Estimated by a model fitted to DFT

3C-silicon carbide (F-43m, no. 216), lutetium-on-carbon substitution next to a chromium interstitial; ML-predicted DFT-HSE06; complex binding energy (positive = bound) for (Lu_C-Cr_i)• from Lu_C× + Cr_i•: 1.7 eV
wurtzite GaN (P63mc), P on Ga's site next to interstitial Co; estimated DFT-HSE06; complex binding energy (positive = bound) for (P_Ga-Co_i)••• from P_Ga•• + Co_i•: -0.92 eV
ordered Hf0.5Zr0.5O2 (Pc, no. 7), sulfur-on-oxygen substitution next to a tantalum-on-hafnium substitution, ordered arrangement of the alloy atoms; estimated DFT-HSE06; complex binding energy (positive = bound) for (S_O-Ta_Hf)′ from S_O× + Ta_Hf′: 0.76 eV
monoclinic HfO2 (P21/c), Nb on Hf's site next to interstitial F; ML-predicted DFT-HSE06; complex binding energy (positive = bound) for (Nb_Hf-F_i)× from Nb_Hf• + F_i′: 0.35 eV
α-quartz silica (P3221, no. 154), strontium-on-silicon substitution next to a lithium interstitial; ML-DFT-HSE06; complex binding energy (positive = bound) for EF at midgap: 2.87 eV
β-gallium(III) oxide, indium-on-gallium substitution next to a phosphorus-on-gallium substitution; ML-predicted DFT-HSE06; complex binding energy (positive = bound) for (In_Ga-P_Ga)•• from In_Ga× + P_Ga••: 0.08 eV
theta-aluminum oxide (C2/m, no. 12), boron-on-aluminum substitution next to a hafnium-on-aluminum substitution; surrogate DFT-HSE06; complex binding energy (positive = bound) for neutral defects: 0.47 eV
alpha-quartz germania (P3121, no. 152), carbon-on-oxygen substitution next to an iodine-on-oxygen substitution; ML-estimated DFT-HSE06; complex binding energy (positive = bound) for (C_O-I_O)× from C_O′ + I_O•: 1.88 eV